crystal, symmetry, case, method, remark, result
solid solution of phosphorus in copper at a temperature of 650 K, -, -, ML-r2SCAN, -, free energy of solute segregation to grain boundaries -0.9 eV
AgScP2S6, P-31c, "neutral S vacancy, S-rich", ML-HSE06+D3, -, E_f 1.5 eV
a-La₀.₈Zr₀.₂O₁.₆/MoS₂ monolayer gate stack, -, -, ML-r²SCAN with hybrid band edges, a learned potential made the glass; this method failed a lab check, band offset CBM(La₀.₈Zr₀.₂O₁.₆) − CBM(MoS₂) 3.7 eV
P-3m1 HfS₂(0001)/P-3m1 SrMg₂N₂(0001) interface, -, -, ML-r²SCAN+rVV10 with HSE06 band edges, -, band offset VBM(HfS₂) − VBM(SrMg₂N₂) -1.0 eV